Crystal; Symmetry; Theory; Result
Bi2V3(AsO4)6; P1; ML-r2SCAN+U; estimated V(∂Eg^dir/∂V) 0.24 eV
Y4Zn4Sn5GeAu3; I-42d; ML-r2SCAN; solar energy absorption of an opaque layer 41.4 %
Pt8ReO4(PO4)(WO4)6; R-3m; ML-HSE06; estimated Eg (with SOC) 0.36 eV
WTeS; P21/m; ML-vdW-DF3-opt2; crystal density 8.66 g/cm3
Hf2NGe; Amm2; ML-r2SCAN; average elastic wave velocity vm 3.07 km/s
Y2PdGe6; Cmmm; ML-r2SCAN; elastic anisotropy (universal index) 0.208
V3Fe20Co2Ag3; P4/mmm; ML-r2SCAN; figure of merit ρλ along the optimal transport axis 13.7 ×10⁻¹⁶ Ω m²
CaSGeO4; Pnma; ML-r2SCAN+U and PBEsol+U; largest ωLO among the polar modes 1007 1/cm
ThZrTa4; Pbam; ML-r2SCAN; stiffness coefficient c44 36.7 GPa
zirconium sesquioxide; P2_1/m; ML-r2SCAN+rVV10; N(EF) 0.072 per eV per atom
Al2Zn3Fe15Ni12Pd; P63mc; ML-r2SCAN; d ln μ/d ln V of the magnetic moment μ 0.62
film of cubic ScS(100) on B2 TmTl(110); -; ML-r2SCAN+rVV10; minimum interfacial distance 2.79 angstrom